Sc$_{7}$FeCo$_{2}$Pd$_{2}$ (space group P-4) | ML-r²SCAN | room-temperature resistivity 44.9 uOhm cm
amorphous Ge12Ga8Si80 | ML-r²SCAN+D3 (remark: a learned potential made the glass) | formation energy -0.47 eV/atom
La$_{2}$Cu$_{2}$O$_{2}$SeS (space group P4mm) | ML-r²SCAN | optical permittivity ε$_{opt}$ 6.86
K$_{12}$BaY$_{13}$SbS$_{25}$ (space group R3) | ML-r²SCAN | κ$_{L}$ (avg., isotopically pure, 300 K, r2SCAN-BTE) 2.34 W/m-K
Cs$_{2}$SbH (space group Pnma) | ML-r²SCAN+rVV10 | bulk modulus B 10.7 GPa
elemental bismuth-II, isolated La solute atom | ML-r²SCAN+rVV10 | enthalpy of dissolution of the solute from its elemental form -1.79 eV
indium(101)/wolframite-structured indium tantalate (−111) | ML-r²SCAN+rVV10 (remark: this method failed a lab check) | interface separation energy 0.72 J m-2
amorphous SiS (atomic ratio Si:S = 16:84) | ML-r²SCAN+D3 (remark: a learned potential made the glass) | formation energy -0.26 eV/atom
amorphous Si–Al–B–O–N (24.8 at.% Si, 7.9 at.% Al, 6.7 at.% B, 39.5 at.% O and 21.2 at.% N) | ML-r²SCAN (remark: a learned potential made the glass) | static dielectric constant 5.86
amorphous Si–La–Ca–O–N (29 at.% Si, 5.4 at.% La, 4.3 at.% Ca, 42.9 at.% O and 18.4 at.% N) | ML-r²SCAN+rVV10 (remark: a learned potential made the glass) | dens. 3.34 g/cm^3
TlCu2H3S2O10 (space group C2/m) | ML-r²SCAN | effective mass of electrons 18.9 m₀
HgZrS2F (space group P21/m), interstitial S, in the growth that favours it most | ML-r²SCAN with HSE06 band edges (remark: further charges may be stable) | midgap formation energy 1.03 eV
Pr3MnIn2Ge3F22 (space group P1) | ML-r²SCAN+U and HSE06 | static k value 12.2
HgCdTe$_{2}$(100) [zincblende (110)]/magnesium cyanamide (11-20) heterointerface | ML-r²SCAN+rVV10 with HSE06 band edges | valence band discontinuity ΔE$_{v}$ (positive if higher in HgCdTe$_{2}$) 1.37 eV
Ag₂ZnU₂(C₂O₄)₆·4H₂O (space group P1̄) | ML-HSE06 | predicted E$_{gap}$ 3.05 eV
RuZn$_{2}$H$_{6}$ (space group Fm-3m) | ML-r²SCAN | effective mass of electrons 0.48 m₀